Surrogate-model predictions

1. C2/m NbAs2(001) on Pm-3m NdCd(111): estimated r²SCAN+rVV10 work of separation 3.3 J/m²
2. hexagonal VP(10-10)/orthorhombic CaTi2O4(001) interface: estimated r²SCAN+rVV10 work of separation 1.42 J/m²